Estimates, from a fitted model

# ML-estimated enthalpy of formation [eV/atom]; ML-estimated volume per atom [Å³]
RhTh₂ | -0.65 27
K2US4 | -1.6 28
ThRu2O6 | -2.1 12.2
Sn₃U₅ | -0.29 26
GePt₃U₂ | -0.79 19.0
Ag₆As₂Li₂Se₁₀U | -0.49 23
Pd₅Pu | -0.42 17.2
Ga₃Th | -0.54 21
CoPu₂Ru | -0.25 18.9
PoS2 | -0.05 26
ThSiAg2O5 | -2.4 13.9
B₃U | -0.55 10.9
O₅Rb₄U | -2.5 20
UCo3O2 | -1.5 12.0
Th5Pb3 | -0.49 31
UAu | -0.36 22